Surrogate-model predictions

Q: What does ML-predicted r2SCAN+rVV10 give for the tetragonal MgAs4(100)/cubic PbTiO3(100) interface?
A: The W_sep is 0.66 J/m^2.

Task: estimate the ML-predicted r2SCAN+rVV10 result for the γ-Mg2GeO4(110)/cubic PtP2(110) interface.
Answer: W_sep 1.75 J/m^2

Task: estimate the ML-predicted r2SCAN+rVV10 result for the α-Co2Si(001)/H-phase Ti2AlN(10-10) interface.
Answer: W_sep 2.32 J/m^2

Q: What does ML-predicted r2SCAN+rVV10 give for the interface between Ru(0001) and Si-terminated Mo3Si(110) (A15 type) (remark: this method has passed no lab check, and failed one on pairs that react)?
A: The W_sep is 4.56 J/m^2.

Q: What does ML-predicted r2SCAN+rVV10 give for Nb(110) on LaInO3(010) (orthorhombic perovskite structure) (remark: this method failed a lab check: a work of adhesion's change between two substrates)?
A: The W_sep is 3.38 J/m^2.

Q: What does ML-predicted r2SCAN+rVV10 give for the rhombohedral PdCoO2(0001)/cubic TiCoSb(100) interface (remark: this method failed a lab check: work of separation)?
A: The W_sep is 3.76 J/m^2.

Q: What does ML-predicted r2SCAN+rVV10 give for the tetragonal Na2HgO2(001)/cubic antiperovskite Ca3PN(100) interface?
A: The W_sep is 0.62 J/m^2.

Q: What does ML-predicted r2SCAN+rVV10 give for the interface between Mo(110) and MgAl2O4(001) (spinel type) (remark: this method failed a lab check: a work of adhesion's change between two substrates)?
A: The W_sep is 1.2 J/m^2.